All results below come from a machine-learned surrogate that estimates what the named method would give; none is a calculation or measurement. Some random noise has been added.

Within the ML-estimated r2SCAN approximation, the relaxed film-substrate work of separation for an interface holding 2.2e14 Cl atoms per square centimetre between Au(001) and V-ended aluminium diboride-type VB2(0001) (remark: not checked against measurements) takes the value about 2.60 J/m2.
According to ML-estimated r2SCAN+rVV10, the separation energy per unit area (after relaxation, impurity kept on the side that minimizes the energy) for Sn(100)/Mo-ended cubic perovskite-type SrMoO3(001) with 9.6 atoms of Mn per square nanometre between film and substrate (remark: this method has passed no lab check, and failed one on pairs that react) equals about 2.6 J/m².
Evaluating the work of separation after relaxation for β-silicon nitride-type Si3N4(0001) coated with Sn(100), with B at 0.38 monolayer coverage at the boundary (remark: this method failed its lab check) with ML-estimated r2SCAN+rVV10 gives 0.76 J/m².
The ML-estimated r2SCAN+rVV10 work of separation (relaxed separated slabs minus the joined interface, per unit area, with the impurity on its preferred side) for the Mg(0001)/ζ-Fe2N-type Mo2C(111) boundary decorated with Mg at 7.1 atoms per nm² (remark: this method has passed no lab check, and failed one on pairs that react) is 2.25 J/m².
With ML-estimated r2SCAN+rVV10, the relaxed work of separation for the Ag(001)/TaN(10-10) (tungsten carbide structure) stack with 1.3e15 Cr atoms per square centimetre between the layers (remark: this method has passed no lab check, and failed one on pairs that react) is about 3.2 J/m².
What does ML-estimated r2SCAN+rVV10 give for the work of separation of Au(111) in contact with IrO2(110) (rutile structure) across an interface containing N at 2.5 atoms per nm² (remark: this method has passed no lab check, and failed one on pairs that react)? about 1.7 J/m².
The ML-estimated r2SCAN+rVV10 prediction for the work of separation (relaxed separated slabs minus the joined interface, per unit area, with the impurity on its preferred side) of the interface between TiAl(101) and HfO2(001) (tetragonal zirconia structure) containing 5.2 Mn atoms per square nanometre (remark: this method failed a lab check: a work of adhesion's change between two substrates) is about 1.88 J/m².
Density functional theory with ML-estimated r2SCAN puts the film-substrate work of separation (including relaxation, with the impurity remaining on the surface where it is more stable) for a layer of Mg(0001) on a substrate of W-ended CuAl2-type W2B(001) with 5.4e14 H atoms per square centimetre sandwiched between them (remark: not checked against measurements) at about 2.4 J/m².
ML-estimated r2SCAN+rVV10 | the interface between Au(111) and rhombohedral trifluoride-type AlF3(11-20) containing H at a coverage of 1/3 ML (remark: this method failed a lab check: a work of adhesion's change between two substrates) | work of adhesion (energy per area to part the interface into relaxed surfaces, leaving the impurity where the energy is lower) | about 0.3 J/m²
Within ML-estimated r2SCAN+rVV10, the relaxed work of adhesion for Sc(0001) on Ta-ended Ta2B(001) (CuAl2 structure) with Ti at 2.0 atoms per nm² between them (remark: this method has passed no lab check, and failed one on pairs that react) comes to 3.64 J/m².
